# Learned estimates of DFT results for possibly hypothetical materials

We ran ML-r²SCAN on amorphous SiO2/HfO2 with an oxide layer of 50% Dy and 50% Ti (remark: a learned potential made the glass; this method failed a lab check; the HfO2 is largely crystalline) and found that its threshold voltage shift is -0.193 V. We ran ML-r²SCAN on amorphous SiO2/HfO2 with an oxide layer of 50% Sc and 50% Ti (remark: a learned potential made the glass; this method failed a lab check; the HfO2 is largely crystalline) and found that its threshold voltage shift is -0.070 V. When (Ra,Lu)O$_x$-inserted amorphous SiO$_2$/HfO$_2$ (inserted cations: 50% Ra, 50% Lu) is calculated with ML-r²SCAN (remark: a learned potential made the glass; this method failed a lab check; the HfO2 is largely crystalline), the threshold voltage shift is -0.687 V. When the amorphous SiO$_2$/HfO$_2$ interface with 10.9×10¹⁴ tantalum atoms per cm² added as an oxide layer is calculated with ML-r²SCAN (remark: a learned potential made the glass; this method failed a lab check; the HfO2 is largely crystalline), the threshold voltage shift is -0.220 V. We ran ML-r²SCAN on amorphous SiO2/HfO2 with an oxide layer of 75% Al and 25% Mg (remark: a learned potential made the glass; this method failed a lab check; the HfO2 is largely crystalline) and found that its threshold voltage shift is 0.013 V. When (V,Rb)O$_x$-inserted amorphous SiO$_2$/HfO$_2$ (inserted cations: 75% V, 25% Rb) is calculated with ML-r²SCAN (remark: a learned potential made the glass; this method failed a lab check; the HfO2 is largely crystalline), the threshold voltage shift is -0.885 V. When amorphous SiO2/HfO2 with an oxide layer of 75% Sc and 25% Po is calculated with ML-r²SCAN (remark: a learned potential made the glass; this method failed a lab check; the HfO2 is largely crystalline), the threshold voltage shift is -0.556 V. When amorphous SiO2/HfO2 with an oxide layer of 75% Cs and 25% Li is calculated with ML-r²SCAN (remark: a learned potential made the glass; this method failed a lab check; the HfO2 is largely crystalline), the threshold voltage shift is -2.052 V. When (Lu,Ta)O$_x$-inserted amorphous SiO$_2$/HfO$_2$ (inserted cations: 75% Lu, 25% Ta) is calculated with ML-r²SCAN (remark: a learned potential made the glass; this method failed a lab check; the HfO2 is largely crystalline), the threshold voltage shift is -0.140 V. We ran ML-r²SCAN on (Y,Ti)O$_x$-inserted amorphous SiO$_2$/HfO$_2$ (inserted cations: 75% Y, 25% Ti) (remark: a learned potential made the glass; this method failed a lab check; the HfO2 is largely crystalline) and found that its threshold voltage shift is -0.276 V. We ran ML-r²SCAN on (La,V)O$_x$-inserted amorphous SiO$_2$/HfO$_2$ (inserted cations: 75% La, 25% V) (remark: a learned potential made the glass; this method failed a lab check; the HfO2 is largely crystalline) and found that its threshold voltage shift is -0.502 V. We ran ML-r²SCAN on amorphous SiO2/HfO2 with an oxide layer of 75% Be and 25% Tl (remark: a learned potential made the glass; this method failed a lab check; the HfO2 is largely crystalline) and found that its threshold voltage shift is -0.296 V. We ran ML-r²SCAN on (Ac,Te)O$_x$-inserted amorphous SiO$_2$/HfO$_2$ (inserted cations: 50% Ac, 50% Te) (remark: a learned potential made the glass; this method failed a lab check; the HfO2 is largely crystalline) and found that its threshold voltage shift is -0.660 V. When (In,Sn)O$_x$-inserted amorphous SiO$_2$/HfO$_2$ (inserted cations: 75% In, 25% Sn) is calculated with ML-r²SCAN (remark: a learned potential made the glass; this method failed a lab check; the HfO2 is largely crystalline), the threshold voltage shift is -0.126 V. We ran ML-r²SCAN on amorphous SiO2/HfO2 with an oxide layer of 50% Ce and 50% Po (remark: a learned potential made the glass; this method failed a lab check; the HfO2 is largely crystalline) and found that its threshold voltage shift is -0.709 V. When the amorphous SiO$_2$/HfO$_2$ interface modified by a layer of thorium oxide is calculated with ML-r²SCAN (remark: a learned potential made the glass; this method failed a lab check; the HfO2 is largely crystalline), the threshold voltage shift is -0.413 V.